Formula  Space group  System  Theory  Remark  Result
a-Bi₂₁Si₉.₅Al₇.₆O₆₁.₉  -  -  ML-r2SCAN with HSE06's shift  a learned potential made the glass; this method failed a lab check  estimated Tauc optical gap 3.76 eV
ML α-In₂Se₃ (tetrahedral In down) supported on CoSi₂(110)  -  -  ML-r2SCAN+rVV10  -  unrelaxed separation energy per unit area 0.82 J/m2
cubic Zr₄Ru₇Si₆  Im3̄m, No. 229  -  ML-r²SCAN  -  estimated band gap 0.00 eV
ThCr2Si2-type YIr₂Si₂  -  -  ML-r²SCAN  -  incompressibility 189 GPa
SrZrO₃–SrSn₀.₅Ti₀.₅O₃ heterointerface grown on Ba₀.₅Ca₀.₅Sn₀.₇₅Ti₀.₂₅O₃(001)  -  -  an ML model of a dielectric-dependent hybrid + spin-orbit coupling  this method failed a lab check  E_c(second layer) - E_c(first layer) -0.54 eV
Cu(111) on top of C-terminated Ti₃AlC(111) (antiperovskite type)  -  -  ML-r2SCAN+rVV10  this method failed a lab check  W_sep 3.64 J/m2
hexagonal Ti₂MgCuGa₂  P6̄m2, No. 187  -  ML-r²SCAN  -  intraband plasma frequency 3.05 eV
orthorhombic Sn₃ZnO₆  Cmc2₁, No. 36  -  ML-r²SCAN  -  shear modulus 49 GPa
monoclinic Al₇BN₈  Cm, No. 8  vanadium replacing Al  ML-r2SCAN with HSE06 band edges  further charges may be stable  ε(+/0) − E_v 2.63 eV
Sb dissolved in Pd at 550 K  -  -  ML-r²SCAN  -  Gibbs energy of GB segregation -0.37 eV
tetragonal PdTi₃₉N₄₀  I4/m, No. 87  neutral N vacancy (VN), N-rich  ML-r²SCAN  -  E_form 0.52 eV
orthorhombic Zr₃AsN  Cmcm, No. 63  -  ML-GGA-PBEsol  -  resistivity ρ at 300 K 44.6 uOhm cm
orthorhombic holmium sesquiselenide  Fddd, No. 70  Se vacancy (VSe)  ML-r2SCAN with HSE06 band edges  further charges may be stable; 4f levels left out  ε(+/0) − E_v 1.93 eV
amorphous Zr63Al37 at 2.188 g/cm³  -  -  ML-r²SCAN  a learned potential made the glass  static dielectric constant 16.5
(311̄) monoclinic YCu₄NiO₉ surface  Cm, No. 8  -  ML-r²SCAN  -  workfunction 5.93 eV
cubic Cu₃Ag₅P₂S₁₁  F4̄3m, No. 216  -  ML-HSE  -  estimated band gap 1.19 eV
tetragonal CuAl₂Se₄  I4̄, No. 82  -  ML-r2SCAN+rVV10  -  formation energy -0.71 eV atom⁻¹
Sr2SbI  R-3m  at 300 K  ML-r2SCAN+rVV10  -  phonon thermal conductivity of the isotopically pure crystal 1.28 W/mK
cubic cadmium(II) sulfide  F4̄3m, No. 216  N replacing S (NS)  ML-HSE  further charges may be stable  acceptor ionization energy (0/−) 0.66 eV
Na5La3Al4O16  P1  -  ML-r2SCAN+rVV10  -  formation energy -2.70 eV atom⁻¹
orthorhombic Sm₂PtO₄  Cmce, No. 64  -  ML-r2SCANh  -  high-frequency dielectric constant 5.40
Zr3Sc on amorphous Al2O3  -  -  ML-r²SCAN  a learned potential made the glass  unrelaxed interfacial separation energy per unit area 3.93 J/m2
AlGaSb₂(001) contacted by VNi₃  -  -  ML-r2SCAN with HSE06 band edges  this method failed a lab check  electron Schottky barrier 0.53 eV
Si0.5Ge0.5/Si0.96875Sn0.03125 on Si0.5Ge0.5(001)  -  -  ML-HSE06 + spin-orbit coupling  this method failed a lab check  E_v(first layer) - E_v(second layer) 0.23 eV
monoclinic Ca₂La₁₆EuCu₁₄SbO₄₄  C2/m, No. 12  -  ML-r²SCAN  -  average electron effective mass 7.4 m_e
Si(110) contacted by AuCu₃, with W segregated at the interface  -  -  ML-r²SCAN  -  specific interfacial energy 0.99 J/m2
tetragonal Ho₂TeO₆  P4₂/mnm, No. 136  -  ML-r2SCAN+rVV10  -  formation energy -2.84 eV atom⁻¹
ML ZrSe₂ supported on TaSe₂  -  -  ML-r2SCAN+rVV10  -  unrelaxed separation energy per unit area 0.26 J/m2
tetragonal AgAl₃As₂S₂  P4̄m2, No. 115  -  ML-r2SCAN+rVV10  -  estimated band gap 1.75 eV
orthorhombic CaYGe₉Rh₃  Cmmm, No. 65  -  ML-r²SCAN  -  estimated band gap 0.00 eV
monoclinic BaW₃O₁₀  P2₁/c, No. 14  -  ML-r²SCAN  -  average electron effective mass 2.12 m_e
tetragonal W₂B(101)/cubic Ge(100) interface  -  -  ML-r2SCAN+rVV10  this method failed a lab check  W_sep 3.35 J/m2